Approximate values from a learned model for possibly hypothetical materials

When CrCoB2 (P2_1/m, no. 11) is calculated with ML-r2SCAN meta-GGA, the elastic constant C11 is 508 GPa.
When VNi2B2C (I4/mmm) is calculated with ML-r2SCAN meta-GGA, the elastic constant C11 is 392 GPa.
We ran ML-r2SCAN meta-GGA on Nd3MoO7 (P2_12_12_1, no. 19) and found that its elastic constant C11 is 211 GPa.
We ran ML-r2SCAN meta-GGA on Li2Ba3V2S7Cl4 (C2/m, no. 12) and found that its elastic constant C11 is 52 GPa.